Wherever a method is named below, the value is a machine-learned estimate of what it would give, not a calculation or measurement. Some random noise has been added.

As for a single Mg atom replacing Ge immediately neighbouring substitutional As on the Ge site in SiGe, ordered as zinc blende (the real alloy is random), the neutral-pair binding energy (positive when the pair is more stable than its separate neutral parts) with ML-predicted HSE06 comes out at 1.52 eV.
ML-predicted HSE06 predicts the defect binding energy (pair and separate parts all uncharged, positive means bound) for a single Ru atom replacing Y paired with a single Sn atom replacing Y at nearest-neighbour distance in Y2O3 to be 0.3 eV.
The short answer is that the ML-predicted r2SCAN relaxed work of separation for Al3Sc(111) bonded to WSi2(001) (molybdenum disilicide structure) with 4.9 atoms/nm² of Cl in between (remark: not checked against measurements) is about 0.4 J/m².
The ML-predicted HSE06 defect binding energy (pair and separate parts all uncharged, positive means bound) for hafnon, HfSiO4 in which an empty O lattice site has captured one B atom in an interstitial position is 3.3 eV.
As for a single N2V defect in Si (Fd-3m) with interstitial Cr attached, the trap binding energy (last interstitial only, all species neutral, positive if trapped) with ML-predicted HSE06 comes out at 2.0 eV.
Q: What is the ML-predicted r2SCAN work of adhesion (energy per area to part the interface into relaxed surfaces, leaving the impurity where the energy is lower) for an overlayer of Ir(111) on tetragonal zirconia-type ZrO2(101) with 4.4 atoms of Cl per square nanometre at the buried interface (remark: not checked against measurements)? A: about 0.25 J/m².
